Calculated results with some random noise added

approximate HSE06 gives a single Si atom replacing Hf next to a single Al atom replacing Hf in HfO2 in Pca21 a binding energy of the pair in charge state 0 of 0.87 eV.